Machine-learning estimates for materials that may not exist (not simulated directly):

Calculations on a N_O center in CaY2O4 (I41/a, tetragonal) with ML-r2SCAN with HSE06 band edges (remark: further charges may be stable) yield an acceptor level (-/0) below Ec of 3.25 eV.
Calculations on C on P's site in ZnP4 (P41212) with ML-HSE06 (remark: further charges may be stable) yield an acceptor level (-/0) below Ec of 1.24 eV.
With ML-HSE06, we obtain for S on Cl's site in AgSc2Se3Cl (P21/m) (remark: further charges may be stable) an acceptor level (-/0) below Ec of 1.62 eV.
With ML-r2SCAN+rVV10 with HSE06 band edges, we obtain for Ga on Ge's site in Ge4Se3S (P-1) (remark: further charges may be stable) an acceptor level (-/0) below Ec of 1.00 eV.
With ML-r2SCAN with HSE06 band edges, we obtain for F on O's site in YCuO2 (R-3m) (remark: further charges may be stable) an acceptor level (-/0) below Ec of 1.08 eV.
Calculations on a Fe_Ge center in Ca3Ge4 (P63/m, hexagonal) with ML-r2SCAN with HSE06 band edges (remark: further charges may be stable) yield an acceptor level (-/0) below Ec of 0.24 eV.
Calculations on V on Al's site in TlAlGeS3 (P21/m) with ML-HSE06 (remark: further charges may be stable) yield an acceptor level (-/0) below Ec of 0.66 eV.
Calculations on a V_Se center in HgGa2Se2S2 (C2, monoclinic) with ML-r2SCAN+rVV10 with HSE06 band edges (remark: further charges may be stable) yield an acceptor level (-/0) below Ec of 0.34 eV.
With ML-DD-RSH-CAM, we obtain for a V_Se center in AgInTeSe (Cc, monoclinic) (remark: further charges may be stable) an acceptor level (-/0) below Ec of 0.10 eV.
With ML-HSE06, we obtain for a Sb_Se center in YAgSe2 (P212121, orthorhombic) (remark: further charges may be stable) an acceptor level (-/0) below Ec of 1.46 eV.
Calculations on a Li_Cd center in ordered Cd0.5Zn0.5SiP2 (I-4, tetragonal) with ML-r2SCAN with HSE06 band edges (remark: further charges may be stable) yield an acceptor level (-/0) below Ec of 2.05 eV.
Calculations on a Ta_Ga center in Ba2GaTaO6 (I4/m, tetragonal) with ML-HSE06 (remark: further charges may be stable) yield an acceptor level (-/0) below Ec of 0.69 eV.
With ML-HSE06, we obtain for a V_Cs center in Cs8Mo8S21O7 (P-1, triclinic) (remark: further charges may be stable) an acceptor level (-/0) below Ec of 1.86 eV.
Calculations on a V_Te center in SrGeTeO6 (P312, trigonal) with ML-HSE06 (remark: further charges may be stable) yield an acceptor level (-/0) below Ec of 2.14 eV.
Calculations on a Rh_Zn center in Zn3BeTe4 (P-43m, cubic) with ML-r2SCAN+rVV10 with HSE06 band edges (remark: further charges may be stable) yield an acceptor level (-/0) below Ec of 1.51 eV.
With ML-HSE06, we obtain for a Sc_Hf center in HfS2 (P63/mmc, hexagonal) (remark: further charges may be stable) an acceptor level (-/0) below Ec of 1.76 eV.